Estimates, from a fitted model

# ML-estimated volume per atom [Å³]; ML-estimated characteristic Debye temperature [kelvin]; ML-estimated energy of formation [eV atom⁻¹]; ML-estimated bulk modulus [gigapascals]; ML-estimated melting point [K]
Sr(AsO₃)₂, 12.37, 490, -2.05, 114, 1532
FeH₈N₂Cl₅, 13.22, 290, -0.77, 20.4, 490
RbV₂CrO₇, 14.06, 390, -2.42, 57, 1377
AgPSe (Pnma, No. 62), 22.0, 190, -0.13, 51, 934
Fe(NSiS)₂, 15.05, 470, -0.88, 74, 1542
Ce₂Mn₃Ag₉Bi₇, 23.5, 140, -0.22, 60, 924
MgOs₂, 15.66, 310, 0.02, 222, 2174
Mn₃Cu₀.₃₆Ni₀.₆₄N₀.₉, 11.85, 420, -0.27, 129, 1386
CsScSb₃H₅O₁₂, 12.46, 350, -1.76, 46.7, 1103
Ce₃Al₁₂Rh₄, 17.53, 380, -0.79, 112, 1615
Y₆Sb₈Pt₁₅Pb₄, 20.8, 190, -0.81, 126, 1478
Ba₂MoO₃F₄, 15.77, 280, -3.26, 55, 1215
Li₂H₈C₂Br₁₀O₃, 18.78, 170, -0.82, 10.9, 367
CaH₆S₄C₂O₄, 14.48, 250, -0.94, 14.4, 499
NaFeNb2O7 (P21/c), 11.85, 490, -2.54, 135, 1533
GdMn₀.₉₇Co₀.₀₃O₃, 11.68, 430, -2.96, 171, 2101